Values estimated by a neural network for materials that may not exist:

La8Y4Pd5Pt15 (P3m1) was studied in ML-r²SCAN, where its minimum unscreened plasma frequency equals 1.97 eV. Within ML-r²SCAN, Fe4Ni5Zn (Pmmm) is found to have a minimum unscreened plasma frequency of 5.50 eV. Zn6Cu3Ag2 (R-3m) was studied in ML-r²SCAN, where its minimum unscreened plasma frequency equals 7.37 eV. Fe3PdSb8 (P2/m) was studied in ML-r²SCAN, where its minimum unscreened plasma frequency equals 1.36 eV. Within ML-r²SCAN, HfAuScPt (Pmmm) is found to have a minimum unscreened plasma frequency of 5.21 eV. Sc4Ni3 (R-3m) was studied in ML-r²SCAN+rVV10, where its minimum unscreened plasma frequency equals 3.38 eV. Within ML-r²SCAN, Ir9Pd5Rh6Au20 (Pmmm) is found to have a minimum unscreened plasma frequency of 3.33 eV. Within ML-r²SCAN, Th2Zr4Cu9Ni27N6 (R-3m) is found to have a minimum unscreened plasma frequency of 1.61 eV. Within ML-r²SCAN, TaWMo (C2/m) is found to have a minimum unscreened plasma frequency of 6.11 eV. Sr2TlFe2Pt3O15 (R3m) was studied in ML-r²SCAN, where its minimum unscreened plasma frequency equals 0.80 eV. Within ML-r²SCAN+rVV10, BaCuNaTe3 (P21/m) is found to have a minimum unscreened plasma frequency of 0.23 eV. Within ML-r²SCAN+rVV10, CdTaMnS4 (I41md) is found to have a minimum unscreened plasma frequency of 0.73 eV.